Estimated by a model fitted to DFT

{"compound": "monoclinic HfO2", "space_group": "P21/c", "system": "Sc_Hf-Ta_Hf pair", "method": "surrogate HSE06", "binding energy for Sc_Hf(-1) + Ta_Hf(-1) → Sc_Hf–Ta_Hf(-2) [eV]": -0.15}
{"compound": "HfSiO4", "space_group": "I41/amd", "system": "complex of fluorine substituting for oxygen and a niobium atom occupying a hafnium site", "method": "estimated HSE06", "remark": "shallow levels aren't counted", "+1/0 level, VBM-referenced [eV]": 4.48}
{"compound": "tetragonal ZrO2", "system": "Ru interstitial with charge +2", "method": "estimated r2SCAN", "diffusion barrier [eV]": 2.56}
{"compound": "4H-SiC", "system": "nearest-neighbor pair of Ga in place of one C atom and F replacing a Si atom", "method": "surrogate HSE06", "binding energy of the -1 complex [eV]": 2.63}
{"compound": "bixbyite In2O3", "system": "Ti substituting for In adjacent to Si at a site normally held by In", "method": "surrogate HSE06", "binding energy (positive if they attract) (Si_In(+1) + Ti_In(+1) → Si_In–Ti_In(+2)) [eV]": -0.03}
{"compound": "rock-salt MgO", "system": "nearest-neighbour pair of the Lu_Mg substitutional defect and substitutional Zr on the Mg site", "method": "estimated HSE06", "remark": "shallow levels aren't counted", "transition level above valence band (+1/0) [eV]": 6.08}
{"compound": "CuAu-I ordered InGaAs2", "space_group": "P-4m2", "system": "Hf at a Ga site paired with substitutional Sn on the In sublattice, an ordered alloy", "method": "estimated HSE06", "binding energy when E_F lies at the valence band's top [eV]": -0.25}
{"compound": "α-quartz SiO2", "space_group": "P3221", "system": "complex of substitutional Te on the O site and Li at an interstitial site at nearest-neighbour separation", "method": "surrogate HSE06", "neutral complex dissociation energy [eV]": 1.53}
{"compound": "rutile TiO2", "system": "substitutional F on the O site paired with substitutional Sc on the Ti site at nearest-neighbour distance", "method": "ML-predicted HSE06", "reaction energy gain for F_O(+1) + Sc_Ti(+1) → F_O–Sc_Ti(+2) [eV]": 0.12}
{"compound": "diamond", "system": "P_C substitution paired with a Cl interstitial", "method": "surrogate HSE06", "complex binding energy for total charge 0 [eV]": 1.62}
{"compound": "litharge-type SnO", "system": "S replacing an O atom paired with a Sc atom occupying a Sn site", "method": "surrogate HSE06", "equilibrium binding energy at the conduction band's bottom [eV]": 0.04}
{"compound": "LiTaO3", "system": "Au interstitial in the +2 charge state, rhombohedral", "method": "ML-estimated r2SCAN", "migration barrier [eV]": 1.46}